Estimates, from a fitted model

# ML-estimated elastic constant C11 [GPa]; ML-estimated Debye temperature [K]; ML-estimated highest phonon frequency [cm⁻¹]; ML-estimated rigidity modulus [gigapascals]
Hf3Si, 220, 270, 350, 75
Al4Fe0.4Ge2Ta0.6Tm2, 170, 340, 370, 56
Gd0.85Er0.15 (P63/mmc, hexagonal), 68, 180, 120, 23
Ta0.27Ti0.73, 150, 200, 260, 26
Co2.1MnGa0.9, 240, 390, 270, 80
Yb4HgRh, 78, 150, 170, 20
Er4V6O21 (I213, cubic), 200, 410, 930, 45
Ge0.46Sn0.46Se, 69, 190, 230, 17